Machine-learning estimates, not calculations

According to estimated hybrid DFT (HSE06), vanadium on the Si site complexed with interstitial Ni in 4H-SiC (remark: shallow levels aren't counted) has a transition level ε(+/0) measured from the VBM of 1.22 eV.

According to ML-HSE06, interstitial Na adjacent to a single Te atom replacing Ge in germanium (remark: shallow levels aren't counted) has a transition level above valence band (+3/+1) of 0.41 eV.

According to ML-estimated HSE06, yttrium substituting for aluminum beside niobium on the aluminum site in theta-Al2O3 (remark: shallow levels aren't counted) has a +1/0 ionization level above the VBM of 4.26 eV.

At the ML-predicted HSE06 level, the N_O-H_i complex in cassiterite (SnO2) (remark: shallow levels aren't counted) shows a transition level above valence band (+5/+1) of 0.45 eV.

According to ML-estimated HSE06, Ag on Zr's site next to Sc on Zr's site in Hf0.5Zr0.5O2 in hafnia's polar orthorhombic form, with Hf and Zr in alternate (001) planes (remark: shallow levels aren't counted) has a (0/-1) level measured from the valence band maximum of 0.97 eV.

According to ML-estimated HSE06, Mn at an interstitial site paired with Sn on the Si sublattice at nearest-neighbour distance in beta-Si3N4 (remark: shallow levels aren't counted) has a transition level above valence band (+2/+1) of 1.54 eV.

At the surrogate HSE06 level, an arsenic atom occupying a silicon site paired with a cobalt atom at an interstitial site in diamond cubic Si (Fd-3m) (remark: shallow levels aren't counted) shows a E(+2/+1) − E_VBM of 0.66 eV.

According to ML-predicted HSE06, the 1NN complex of Mo substituting for In with one Lu atom in place of a host In atom in bixbyite In2O3 (remark: shallow levels aren't counted) has a (+3/+2) level measured from the valence band maximum of 1.63 eV.

According to ML-predicted HSE06, Li on Ga's site next to interstitial vanadium (V, which isn't a vacancy) in β-Ga2O3 (C2/m) (remark: shallow levels aren't counted) has an acceptor level (0/-1) above E_v of 4.08 eV.

At the ML-HSE06 level, Si replacing a Ga atom paired with the In vacancy in InGaZnO4 (P2/m) (an ordered alloy) (remark: shallow levels aren't counted) shows a +1/-1 charge-state transition energy above the VBM of 1.08 eV.

At the estimated HSE06 level, the 1NN complex of the N interstitial with the N_O substitutional defect in o-HfO2 (Pca21) (remark: shallow levels aren't counted) shows a ε(0/-2) − E_V of 3.2 eV.

At the estimated HSE06 level, Al on the Ga site paired with a Nb atom occupying a Ga site in zinc-blende GaAs (remark: shallow levels aren't counted) shows a +1/0 ionization level above the VBM of 0.7 eV.